Ge46Sb28Te26 glass by ML-DFT (r2SCAN) (remark: a learned potential made the glass) => static dielectric constant 33.9
RbTbZnTe3 (No. 63) by ML-hybrid DFT (HSE06) (remark: 4f levels left out) => predicted band gap 2.04 eV
HfRh6Ge4 (No. 187) by ML-DFT (r2SCAN) => plasma frequency 2.88 eV
RbLiS (No. 143), (11-20) face, from the bulk band edges by ML-hybrid DFT (HSE06) => ionization potential 4.32 eV
amorphous Ta2O5-SiO2-Nb2O5 (38.7 mol% SiO2 and 12.9 mol% Nb2O5, balance Ta2O5) by ML-r2SCAN with HSE06's shift (remark: a learned potential made the glass; this method failed a lab check) => predicted Tauc gap 4.58 eV
TiSn7Pt4 (P3m1), Sn and Pt on each other's sites, charge: 0 by ML-DFT (r2SCAN) => energy to exchange two nearby atoms 1.64 eV
CsLuSeS (No. 160) by ML-DFT (r2SCAN) => electron effective mass 0.46 m_e
Ag2MgSnS4 (No. 111), at a temperature of 300 K by ML-r2SCAN+rVV10 => isotopically pure lattice thermal conductivity 0.95 W/(m K)
amorphous Hf83Co12Nb5 oxide by ML-r2SCAN+rVV10 (remark: a learned potential made the glass) => Young's modulus 143 GPa
Si (100)–OsB2 interface by ML-DFT (r2SCAN) => interface energy 1.37 J/m²
(TeO2)0.85(BaO)0.15 glass by ML-r2SCAN+rVV10 (remark: a learned potential made the glass) => formation energy -1.37 eV/atom
boron in titanium at 750 K by ML-DFT (r2SCAN) => free energy of segregation to grain boundaries -0.35 eV